Machine-learning estimates, not calculations

{"compound": "wurtzite gallium mononitride", "system": "Ni–vacancy defect pair (Ni_i–V_Ga)", "method": "ML-estimated HSE06 hybrid DFT", "binding energy (positive if they attract) (v_Ga(0) + Ni_i(+1) → v_Ga–Ni_i(+1)) [eV]": 2.88}
{"compound": "alpha-aluminum(III) oxide", "system": "Cd–C defect pair (CdAl–CO)", "method": "estimated HSE06 hybrid DFT", "binding energy (positive if they attract) (C_O(0) + Cd_Al(-1) → C_O–Cd_Al(-1)) [eV]": 0.43}